Machine-learning estimates, not calculations

Task: estimate the ML-DFT-HSE06 result for the As_Ti–Ga_Ti complex in rutile TiO2.
Answer: association energy for neutral defects (isolated defects minus complex) 2.71 eV

Q: What does estimated DFT-HSE06 give for the N_O–Ni_Ga complex in monoclinic Ga2O3?
A: The association energy for N_O (q = +4) + Ni_Ga (q = +1) ⇌ (N_O–Ni_Ga) (q = +5) (isolated defects minus complex) is 0.71 eV.